Estimated by a model fitted to DFT

We ran estimated HSE06 hybrid DFT on Mo on Hf's site next to W on Hf's site in monoclinic HfO2 in P21/c (remark: shallow levels aren't counted) and found that its (2-/-) charge transition level above the VBM is 5 eV.

We ran ML-predicted HSE06 hybrid DFT on a barium-on-cerium substitution next to a zinc-on-cerium substitution (Ba(Ce)–Zn(Ce)) in cubic cerium(IV) oxide (remark: shallow levels aren't counted) and found that its (4-/3-) charge transition level above the VBM is 1.63 eV.

We ran ML-predicted HSE06 hybrid DFT on a niobium-on-zirconium substitution next to iron in an interstitial position (Nb(Zr)–Fe(i)) in monoclinic zirconium oxide (remark: shallow levels aren't counted) and found that its (-/0) charge transition level above the VBM is 4.39 eV.

When an indium-on-aluminum substitution next to a rhenium-on-aluminum substitution (In(Al)–Re(Al)) in α-aluminium oxide in R-3c is calculated with ML-estimated HSE06 hybrid DFT (remark: shallow levels aren't counted), the (2-/-) charge transition level above the VBM is 7.15 eV.

We ran ML-HSE06 hybrid DFT on a nitrogen-on-carbon substitution next to a platinum-on-carbon substitution (N(C)–Pt(C)) in zinc-blende carborundum (remark: shallow levels aren't counted) and found that its (2+/3+) charge transition level above the VBM is 0.25 eV.

We ran estimated HSE06 hybrid DFT on a vacancy of O next to interstitial H in α-quartz SiO2 in P3221 (remark: shallow levels aren't counted) and found that its (-/0) charge transition level above the VBM is 5.58 eV.

When a boron-on-zirconium substitution next to a rhenium-on-hafnium substitution (B(Zr)–Re(Hf)) in hafnium zirconate in Pc (ordered alloy) is calculated with ML-predicted HSE06 hybrid DFT (remark: shallow levels aren't counted), the (2+/3+) charge transition level above the VBM is 0.57 eV.

We ran ML-estimated HSE06 hybrid DFT on a lithium-on-zinc substitution next to manganese in an interstitial position (Li(Zn)–Mn(i)) in zinc monoxide (remark: shallow levels aren't counted) and found that its (2+/3+) charge transition level above the VBM is 0.63 eV.